# Predictions of a model fitted to DFT for known or invented materials (not first-principles results)

At the ML-HSE06 hybrid DFT level, O vacancy in LaSi2O6(IO3) (space group Pbcm) (remark: further charges may be stable) shows an ε(0/−) − Ev of 3.49 eV.
At the ML-DD-RSH-CAM level, Te on Cd's site in Cd4TeS3 (space group P-43m) (remark: further charges may be stable) shows an ε(0/−) − Ev of 1.88 eV.